A machine-learned model estimated all of the following values to approximate the stated functional; they are not calculations or measurements. Some random noise has been added.

If estimated HSE06 is used for a complex of a single Fe atom replacing Cd and Si occupying one Te site at nearest-neighbour separation in CdTe, the resulting complex binding energy (sum of the two neutral formation energies minus that of the neutral pair) is 1.26 eV.
This section concerns interstitial Zr and Al on the Ga sublattice on neighbouring sites in GaSb (F-43m), whose complex binding energy (sum of the two neutral formation energies minus that of the neutral pair) in estimated HSE06 is 0.41 eV.
In this work, the film-substrate work of separation (including relaxation, with the impurity remaining on the surface where it is more stable) for Pb(111) on Ti-ended Ti2AlC(0001) (211 MAX structure) with 4.1 atoms of S per square nanometre trapped beneath the film (remark: not checked against measurements) at the estimated r2SCAN level is 0.6 J/m².
Property: segregation energy (final minus initial energy as the dopant leaves the semiconductor interior for the best interface site); system: an extra Al atom between lattice sites at the interface of Si(001) with an overlayer of amorphous Zr0.9Y0.1O1.95 (remark: an idealized interface; a learned potential made the glass); estimated r2SCAN value: -3.8 eV.
